Ir6In5B2 in P-62m was studied in ML-r2SCAN, where its bulk modulus equals 186 GPa.
Within ML-r2SCAN, DGG in Cm is found to have a bulk modulus of 170 GPa.